formula  space group  case  method  remark  result
LaTaSi (lanthanum tantalum silicide)  I4/mmm, No. 139  neutral vacancy on the Ta sublattice, Ta-rich chemical potentials  ML-r²SCAN  -  E_f 2.33 eV
RhPb on O-terminated diamond(001)  -  -  ML-r²SCAN  -  energy per unit interface area -1.51 J/m2
In₀.₁₈₇₅Al₀.₁₂₅Ga₀.₆₈₇₅As₀.₇₅P₀.₂₅/AlAs₀.₇₅P₀.₁₈₇₅Sb₀.₀₆₂₅ interface, pseudomorphic on Si₀.₂₅Ge₀.₇₅(001)  -  -  ML-HSE06 + SOC  this method failed a lab check  conduction band discontinuity ΔE_c (positive if higher in the second layer) -0.10 eV
R-3m Bi(0001) on Fm-3m BaF2(111)  -  -  ML-r2SCAN+rVV10 with HSE06 band edges  this method failed a lab check  φ_Bn 3.67 eV
LiB₆O(120) surface  Amm2, No. 38  from the bulk band edges  ML-r²SCAN  -  E_vac − E_VBM 5.34 eV
HfSi₂/diamond(111) contact  -  -  ML-r²SCAN  -  energy per unit interface area 2.68 J/m2
Cd2P2Se6  R-3  (10-14) surface  ML-r2SCAN+rVV10  -  surface energy γ 0.32 J/m2
KGa2BrF6  P-1  -  ML-r²SCAN  -  electronic contribution to the dielectric constant from r2SCAN 2.30